Machine-learning estimates, not calculations

{"formula": "corundum (Al2O3)", "case": "vacancy-vacancy pair (V_Al–V_Al)", "xc": "estimated HSE06", "remark": "shallow levels aren't counted", "ε(4-/5-) − E_v [eV]": 2.81}
{"formula": "C", "sg": "Fd-3m, No. 227", "case": "nitrogen-fluorine pair (N_C–F_i)", "xc": "ML-HSE06", "remark": "shallow levels aren't counted", "ε(-/2-) − E_v [eV]": 5.21}
{"formula": "ferroelectric orthorhombic HfO2", "case": "lanthanum-vacancy pair (La_Hf–V_Hf)", "xc": "ML-predicted HSE06", "remark": "shallow levels aren't counted", "ε(3-/5-) − E_v [eV]": 2.27}
{"formula": "monoclinic ZrO2", "sg": "P21/c, No. 14", "case": "beryllium-carbon pair (Be_Zr–C_Zr)", "xc": "ML-HSE06", "remark": "shallow levels aren't counted", "ε(+/0) − E_v [eV]": 0.92}
{"formula": "diamond-cubic Ge", "sg": "Fd-3m", "case": "Al on Ge's site next to Pt on Ge's site", "xc": "estimated HSE06", "remark": "shallow levels aren't counted", "ε(0/-) − E_v [eV]": 0.26}
{"formula": "ordered Hf0.5Zr0.5O2", "sg": "Pc, No. 7", "case": "strontium-oxygen pair (Sr_Zr–O_i), chemically ordered alloy", "xc": "ML-estimated HSE06", "remark": "shallow levels aren't counted", "ε(2-/4-) − E_v [eV]": 2.52}
{"formula": "zinc-blende GaAs", "sg": "F-43m", "case": "Ti on Ga's site next to a vacancy of Ga", "xc": "ML-HSE06", "remark": "shallow levels aren't counted", "ε(-/2-) − E_v [eV]": 0.57}
{"formula": "tetragonal GeO2", "case": "potassium-nitrogen pair (K_Ge–N_i)", "xc": "ML-predicted HSE06", "remark": "shallow levels aren't counted", "ε(+/0) − E_v [eV]": 1.12}
{"formula": "4H-SiC", "case": "cadmium-magnesium pair (Cd_Si–Mg_Si)", "xc": "ML-estimated HSE06", "remark": "shallow levels aren't counted", "ε(-/2-) − E_v [eV]": 1.09}
{"formula": "C-type Y2O3", "case": "lutetium-potassium pair (Lu_Y–K_i)", "xc": "ML-HSE06", "remark": "shallow levels aren't counted", "ε(+/0) − E_v [eV]": 5.26}
{"formula": "A-La2O3", "case": "chlorine-germanium pair (Cl_O–Ge_La)", "xc": "surrogate HSE06", "remark": "shallow levels aren't counted", "ε(4+/2+) − E_v [eV]": 0.42}
{"formula": "α-quartz SiO2", "case": "phosphorus-tellurium pair (P_Si–Te_O)", "xc": "surrogate HSE06", "remark": "shallow levels aren't counted", "ε(3+/2+) − E_v [eV]": 0.16}